Surrogate-model predictions for materials that may not exist (not calculations).

formula & symmetry & case & functional & remark & result \\
\hline
non-crystalline Si0.75Sc0.2La0.05O1.02N0.57 & - & - & ML-r2SCAN meta-GGA & a learned potential made the glass & ΔE_form -2.36 eV per atom \\
non-crystalline Al2O3–Bi2O3 (56 mol% Al2O3, 44 mol% Bi2O3) & - & - & ML-r²SCAN+rVV10 & a learned potential made the glass & Young's modulus E 80 GPa \\
amorphous SiO2/HfO2 with an oxide layer of 75% La and 25% P & - & - & ML-r2SCAN meta-GGA & a learned potential made the glass; this method failed a lab check; the HfO2 is largely crystalline & threshold-voltage change (ΔVTH) -0.558 V \\
Y2MoN3 & Pm & - & ML-r2SCAN meta-GGA & - & formation energy from the elements -1.45 eV per atom \\
InCu10Zn2 & Fmmm, No. 69 & - & ML-r2SCAN meta-GGA & - & estimated VBM–CBM gap 0.00 eV \\
film of P42/mnm GeO2(101) on P42/mnm MnO2(101) & - & - & ML-r²SCAN+rVV10 & this method failed a lab check & work per unit area to separate the interface into two free surfaces 3.95 J/m2 \\
Li2YON & P3m1, No. 156 & Va_N defect, Δμ at the growth limit of lowest defect ΔHf & ML-r²SCAN with HSE06 band edges & further charges may be stable & defect formation energy E^f for a mid-gap Fermi level 0.58 eV \\
Sr3Sc2P4 & Pnma, No. 62 & P_Sc defect & ML-HSE06 hybrid DFT & further charges may be stable & (+1/0) level relative to the valence band maximum 0.81 eV \\
MnYHf3N5 & P1, No. 1 & neutral Va_N defect, nitrogen chemical potential at its upper limit & ML-r2SCAN meta-GGA & - & defect formation enthalpy ΔHf 3.21 eV \\
film of P63mc ZnO(10-10) on P63/mmc CrSb(0001) & - & - & ML-r²SCAN+rVV10 & this method failed a lab check & work per unit area to separate the interface into two free surfaces 2.22 J/m2 \\
CaBe3Te4 & R-3m, No. 166 & temperature: 300 & ML-r²SCAN+rVV10 & - & κL (avg., isotopically pure, 300 K, r2SCAN-BTE) 7.5 W/(m K) \\
Rb2GeIr3O12(0001) surface & R-3m, No. 166 & - & ML-r²SCAN+rVV10 & - & workfunction 4.79 eV \\
non-crystalline Si0.58La0.25Al0.17O1.42N0.25 & - & - & ML-r²SCAN+rVV10 & a learned potential made the glass & density ρ 3.77 g/cm3 \\
non-crystalline SiO2–Al2O3–SrO (67.1 mol% SiO2, 24.2 mol% Al2O3, 8.7 mol% SrO) & - & - & ML-r2SCAN meta-GGA & a learned potential made the glass & ΔE_form -3.03 eV per atom \\
HfMnGe2 & Pbam, No. 55 & - & ML-r²SCAN, quasi-harmonic to first order & - & r2SCAN-calculated average linear thermal expansivity at T = 300 K 12.0 ppm/K \\
TaRh16Ca7 & Cm, No. 8 & - & ML-r2SCAN meta-GGA & - & G-modulus 56 GPa \\
monolayer SnS/ZrSiS interface & - & - & ML-r²SCAN+rVV10 & - & unrelaxed W_sep 0.35 J/m2 \\
P63/mmc CuS(0001) on Fd-3m MgGa2(111) & - & - & ML-r²SCAN+rVV10 & this method failed a lab check & work per unit area to separate the interface into two free surfaces 1.62 J/m2 \\
interface between Tl(0001) and Si2N2O(010) (sinoite type) & - & - & ML-r²SCAN+rVV10 with HSE06 band edges & - & n-type Schottky barrier height 4.14 eV \\
guanidinium tribromocadmate & Cc, No. 9 & - & ML-r²SCAN+rVV10 & - & formation energy from the elements -0.56 eV per atom \\
K3RbTe4(101) surface & I-42m, No. 121 & - & ML-r2SCAN meta-GGA & - & surface energy 0.18 J/m2 \\
AuGa2 on β-Ga2O3(001) & - & - & ML-r2SCAN meta-GGA & - & interface energy E_int 1.11 J/m2 \\
a-In84Si16 (at.%) & - & - & ML-r²SCAN with HSE06's shift & a learned potential made the glass; this method failed a lab check & estimated optical gap E_opt from Tauc extrapolation 0.91 eV \\
AgCdPSe4 & P-1 & at 300 K & ML-r2SCAN meta-GGA & - & phonon thermal conductivity of the isotopically pure crystal 0.60 W/(m K) \\
Sr2B5O9(OH) & P21/c, No. 14 & - & ML-r2SCAN meta-GGA & without LO-TO splitting & top zone-centre optical mode 2915 cm-1 \\
AuCrS2 & R-3m, No. 166 & - & ML-PBEsol+U & - & static relative permittivity 11.0 \\
Co3Ge & P-6m2, No. 187 & - & ML-r2SCAN meta-GGA & - & bulk elastic modulus 185 GPa \\
InBi3 & R-3m & - & ML-r²SCAN+rVV10 & - & estimated VBM–CBM gap 0.00 eV \\
Pnma BaI2(001) on Pnma BaCO3(100) & - & - & ML-r²SCAN+rVV10 with HSE06 band edges & - & VBO (BaI2 − BaCO3) 1.41 eV \\
PZT 50/50 & R3m, No. 160 & neutral Va_O defect, oxygen chemical potential at its upper limit & ML-r2SCAN meta-GGA & - & defect formation enthalpy ΔHf 5.25 eV \\
Hg0.5Zn0.5S0.3125Se0.6875/In0.4375Al0.5625As0.875P0.125 interface, strained to InP (110) & - & - & ML-HSE06 with spin–orbit coupling & this method failed a lab check & VBO (Hg0.5Zn0.5S0.3125Se0.6875 − In0.4375Al0.5625As0.875P0.125) -0.34 eV \\
Mg3Zn2Se3S2 & Pmc21 & temperature: 300 & ML-r²SCAN+rVV10 & - & κL (avg., isotopically pure, 300 K, r2SCAN-BTE) 10.6 W/(m K) \\